Machine-learning estimates, not calculations

Compound & Symmetry & System & Functional & Result \\
\hline
monoclinic hafnium(IV) oxide & P2$_1$/c & In$_{Hf}$–Y$_{Hf}$ pair & surrogate hybrid DFT (HSE06) & E$_b$ (In$_{Hf}^{×}$ + Y$_{Hf}^{×}$ ⇌ (In$_{Hf}$-Y$_{Hf}$)$^{×}$, energy cost of separating the pair) 1.06 eV \\
4H-carborundum & - & Al$_{Si}$–Cu$_{i}$ pair & ML-hybrid DFT (HSE06) & E$_b$ (E$_F$ = E$_v$ + E$_g$/2, energy cost of separating the pair) 0.85 eV \\
α-quartz SiO2 & P3221 & B on Si's site next to Zn on Si's site & ML-estimated hybrid DFT (HSE06) & E$_b$ (neutral pair from neutral constituents, energy cost of separating the pair) 1.55 eV \\
tetragonal tin(II) oxide & - & Al$_{Sn}$–F$_{O}$ pair & ML-predicted hybrid DFT (HSE06) & E$_b$ (Al$_{Sn}$′ + F$_{O}^{•}$ ⇌ (Al$_{Sn}$-F$_{O}$)$^{×}$, energy cost of separating the pair) 0.39 eV \\
diamond cubic elemental silicon & - & Al$_{Si}$–Au$_{Si}$ pair & ML-hybrid DFT (HSE06) & E$_b$ (neutral pair from neutral constituents, energy cost of separating the pair) 1.33 eV \\
hexagonal gallium mononitride & - & Hf$_{Ga}$–W$_{Ga}$ pair & estimated hybrid DFT (HSE06) & E$_b$ (Hf$_{Ga}^{•}$ + W$_{Ga}^{×}$ + e⁻ ⇌ (Hf$_{Ga}$-W$_{Ga}$)$^{×}$, energy cost of separating the pair) 0.41 eV \\
sapphire (aluminum(III) oxide) & - & Se$_{O}$–Cl$_{i}$ pair & surrogate hybrid DFT (HSE06) & E$_b$ (neutral pair from neutral constituents, energy cost of separating the pair) 0.51 eV \\
sinoite (disilicon dinitride oxide) & - & O$_{N}$–V$_{O}$ pair & ML-predicted hybrid DFT (HSE06) & E$_b$ (O$_{N}$′ + V$_{O}^{×}$ ⇌ (O$_{N}$-V$_{O}$)′, energy cost of separating the pair) 0.88 eV \\
wurtzite AlN & P63mc & Sc on Al's site next to Sn on Al's site & estimated hybrid DFT (HSE06) & E$_b$ (Sc$_{Al}^{×}$ + Sn$_{Al}^{•}$ ⇌ (Sc$_{Al}$-Sn$_{Al}$)$^{•}$, energy cost of separating the pair) -0.02 eV \\
wurtzite ZnO & P63mc & Li on Zn's site next to Se on O's site & estimated hybrid DFT (HSE06) & E$_b$ (Li$_{Zn}$′ + Se$_{O}^{×}$ ⇌ (Li$_{Zn}$-Se$_{O}$)′, energy cost of separating the pair) 0.12 eV \\
HfSiO4 & I41/amd & B on Si's site next to Ta on Si's site & ML-hybrid DFT (HSE06) & E$_b$ (B$_{Si}^{•}$ + Ta$_{Si}^{•}$ ⇌ (B$_{Si}$-Ta$_{Si}$)$^{••}$, energy cost of separating the pair) 0.01 eV \\
rutile germanium(IV) oxide & P4$_2$/mnm & Ga$_{Ge}$–Co$_{i}$ pair & estimated hybrid DFT (HSE06) & E$_b$ (p-type limit, E$_F$ = E$_v$, energy cost of separating the pair) 1.36 eV \\
monoclinic gallium sesquioxide & - & Cl$_{O}$–K$_{i}$ pair & ML-predicted hybrid DFT (HSE06) & E$_b$ (neutral pair from neutral constituents, energy cost of separating the pair) -0.37 eV \\
diamond-cubic Ge & Fd-3m & Zn on Ge's site next to a vacancy of Ge & ML-hybrid DFT (HSE06) & E$_b$ (Zn$_{Ge}$′′ + V$_{Ge}^{×}$ + h⁺ ⇌ (Zn$_{Ge}$-V$_{Ge}$)′, energy cost of separating the pair) 1.28 eV \\
rutile tin(IV) oxide & - & C$_{Sn}$–Ta$_{Sn}$ pair & ML-estimated hybrid DFT (HSE06) & E$_b$ (C$_{Sn}^{×}$ + Ta$_{Sn}^{•}$ ⇌ (C$_{Sn}$-Ta$_{Sn}$)$^{•}$, energy cost of separating the pair) 0.51 eV \\
baddeleyite (zirconium(IV) oxide) & - & W$_{Zr}$–N$_{i}$ pair & surrogate hybrid DFT (HSE06) & E$_b$ (W$_{Zr}$′ + N$_{i}$′′ ⇌ (W$_{Zr}$-N$_{i}$)′′′, energy cost of separating the pair) 0.17 eV \\
bixbyite diindium trioxide & Ia$\bar{3}$ & Nb$_{In}$–V$_{O}$ pair & surrogate hybrid DFT (HSE06) & E$_b$ (neutral pair from neutral constituents, energy cost of separating the pair) -0.31 eV \\
α-beryllium monoxide & - & Sr$_{Be}$–H$_{i}$ pair & surrogate hybrid DFT (HSE06) & E$_b$ (Sr$_{Be}^{×}$ + H$_{i}$′ ⇌ (Sr$_{Be}$-H$_{i}$)′, energy cost of separating the pair) 0.56 eV \\
h-boron nitride & P6$_3$/mmc & Ca$_{B}$–Mg$_{B}$ pair & ML-predicted hybrid DFT (HSE06) & E$_b$ (Ca$_{B}$′ + Mg$_{B}$′ ⇌ (Ca$_{B}$-Mg$_{B}$)′′, energy cost of separating the pair) -0.39 eV \\
HfZrO4 & Pc & F on O's site next to Re on Zr's site, an ordered alloy & surrogate hybrid DFT (HSE06) & E$_b$ (neutral pair from neutral constituents, energy cost of separating the pair) 0.91 eV \\
rhombohedral lanthanum aluminium oxide & R$\bar{3}$c & Ta$_{Al}$–W$_{La}$ pair & ML-hybrid DFT (HSE06) & E$_b$ (Ta$_{Al}^{•}$ + W$_{La}$′ ⇌ (Ta$_{Al}$-W$_{La}$)$^{×}$, energy cost of separating the pair) 1.21 eV \\